Read every value below as a machine-learned estimate of what the stated method would give, not as a calculation or measurement. Some random noise has been added.

The ML-estimated r2SCAN number for the interfacial segregation energy (energy at the preferred interface site, taking the semiconductor interior as zero) of Ru at an interstitial site at the Si(111) face beneath a layer of K (remark: an idealized interface) is about -1.3 eV.
In ML-estimated HSE06, the pair binding energy (neutral pair from neutral constituents, energy released on pairing) associated with the (Al_{Ge} + Hf_{Ge}) complex in Ge is about 0.0 eV.
The work of separation after relaxation obtained with ML-estimated r2SCAN for the Pt(111)/fluorite-type CaF₂(111) junction incorporating C at a coverage of 0.92 ML (remark: not checked against measurements) is about 0.1 J/m².
For the aluminum interstitial next to an iron dopant on a tungsten site in 2H-WS2, ML-estimated HSE06 gives the complex binding energy (neutral defects, positive means attraction) as 1.92 eV.
The ML-estimated r2SCAN data give the segregation energy (final minus initial energy as the dopant leaves the semiconductor interior for the best interface site) for the HfGe₂/Si(110) interface with interstitial B (remark: an idealized interface) as -4.44 eV.
We consider the tin–arsenic complex (SnCe–AsO) in ceria (CeO2) (Fm-3m, #225), for which the ML-estimated HSE06 association energy for neutral defects (positive means attraction) is 3.6 eV.
The table lists the ML-estimated HSE06 pair binding energy (positive if bound) for neutral pair from neutral constituents for a substitutional Re impurity neighboring a substitutional Sb impurity (Re_Si–Sb_Si) in Si as 1.2 eV.
For reference, the ML-estimated HSE06 pairing energy for neutral defects (energy released on pairing) for substitutional titanium complexed with interstitial fluorine (Ti_{C}–F_{i}) in cubic diamond (C) is about 3.9 eV.
The E_bind (neutral defects, energy released on pairing) that ML-estimated HSE06 assigns to Hf at an interstitial site complexed with Co at an interstitial site (Hf_{i}–Co_{i}) in diamond-cubic Ge is 1.6 eV.
Applied to a silver–hydrogen defect pair (Ag_Y–H_O) in cubic yttria (Ia-3), ML-estimated HSE06 gives the pair binding energy (isolated defects minus complex) for neutral pair from neutral constituents as 2.5 eV.
Entry for In on Si's site next to interstitial C in diamond cubic Si (Fd-3m): ML-estimated HSE06 pair binding energy (neutral defects, energy released on pairing) = about 1.42 eV.
For one Cr atom in an interstitial position placed at the ScGa₂ (relaxed from COD 1523235)-on-SiGe(001) interface (remark: an idealized interface), the interface segregation energy (referenced to the dopant inside the semiconductor, negative if the best interface site attracts it) at the ML-estimated r2SCAN level of theory is about -1.53 eV.
For a Br atom occupying an O lattice site next to a Zr atom occupying a Si lattice site (BrO–ZrSi) in alpha-quartz SiO2, the ML-estimated HSE06 pair binding energy for neutral defects (> 0 is attractive) is about 1.6 eV.
ML-estimated HSE06 binding energy (positive if they attract) (between neutral defects) for Hf on Ge's site next to W on Ge's site in zinc-blende SiGe (F-43m, an ordered alloy): 0.5 eV.
The interstitial-to-cluster binding energy for the vacancy-centred Be3V cluster in diamond cubic Si (#227) after capturing the Li interstitial (remark: all defects neutral), according to ML-estimated HSE06, is 2.0 eV.
Property: binding energy of the added interstitial; system: an extra Na atom between lattice sites bound to the vacancy-centred Bi2V cluster in silicon-I (remark: all defects neutral); ML-estimated HSE06 value: 1.52 eV.
Here the segregation energy (negative when the best interface site is more stable than a site inside the semiconductor) for Cr on SiGe(001) with Bi substituting for Si at the interface (remark: an idealized interface) is given by ML-estimated r2SCAN as -0.7 eV.
